ML-r2SCAN meta-GGA gives NiGaI₂ (P4mm) an elastic stiffness constant C44 of 8.5 GPa.
ML-r2SCAN+rVV10 predicts that KClTe (Pmma) has an elastic stiffness constant C44 of 11.0 GPa.
ML-r2SCAN meta-GGA gives La2PoIrP2O2 (Cmmm) an elastic stiffness constant C44 of 27.2 GPa.
ML-r2SCAN+rVV10 predicts that Cs3Ru2Cl9 (P63/mmc) has an elastic stiffness constant C44 of 10.5 GPa.
ML-r2SCAN meta-GGA gives RuOF2 (P21/c) an elastic stiffness constant C44 of 35.2 GPa.
ML-r2SCAN+U predicts that MgCoAs₂O₇ (P2₁/c) has an elastic stiffness constant C44 of 55.0 GPa.
ML-r2SCAN meta-GGA predicts that LiC₄O₂N₂H₃S (C2/m) has an elastic stiffness constant C44 of 10.6 GPa.
ML-r2SCAN+rVV10 predicts that CaSnS2 (P4/mmm) has an elastic stiffness constant C44 of 18.7 GPa.
ML-r2SCAN meta-GGA gives Y₅CuAg₂Ir (Pnma) an elastic stiffness constant C44 of 25.8 GPa.
ML-r2SCAN meta-GGA predicts that Ba₃Pt₄In₄ (Immm) has an elastic stiffness constant C44 of 22.3 GPa.
ML-r2SCAN meta-GGA gives SrMgSiS₄ (P2₁/m) an elastic stiffness constant C44 of 21.6 GPa.
ML-r2SCAN+U and HSE06 predicts that Sr₃Cu₂TiO₉ (P1̄) has an elastic stiffness constant C44 of 67.0 GPa.
ML-r2SCAN meta-GGA gives Th₃Zn₃Pd₂Ru₁₀ (P3̄m1) an elastic stiffness constant C44 of 41.0 GPa.
ML-r2SCAN meta-GGA gives Ca₅Eu₇Ir₄PtAu₃ (Cmc2₁) an elastic stiffness constant C44 of 21.0 GPa.
ML-r2SCAN meta-GGA gives SrZn2InGa (I4mm) an elastic stiffness constant C44 of 33.4 GPa.
ML-r2SCAN+rVV10 predicts that La₄As₇ (C2/m) has an elastic stiffness constant C44 of 38.2 GPa.
ML-r2SCAN meta-GGA gives BaRuAl₁₁ (C2/m) an elastic stiffness constant C44 of 55.5 GPa.
ML-r2SCAN meta-GGA gives Sr₂NiMn₃ (P6₃/mmc) an elastic stiffness constant C44 of 23.5 GPa.
ML-r2SCAN meta-GGA predicts that Y₃Ni₂Ga₉ (Immm) has an elastic stiffness constant C44 of 68.2 GPa.
ML-r2SCAN meta-GGA gives MgZn₄CuO₄ (Pm) an elastic stiffness constant C44 of 34.4 GPa.
ML-r2SCAN meta-GGA gives MgRuBiO₆ (P4₂nm) an elastic stiffness constant C44 of 78.4 GPa.
ML-r2SCAN meta-GGA gives NiCoBi₄ (P6̄2m) an elastic stiffness constant C44 of 18.8 GPa.
ML-r2SCAN meta-GGA predicts that Sc6RuGa2 (P-62m) has an elastic stiffness constant C44 of 48.5 GPa.
ML-r2SCAN meta-GGA gives BaNiCuZn (R3m) an elastic stiffness constant C44 of 10.8 GPa.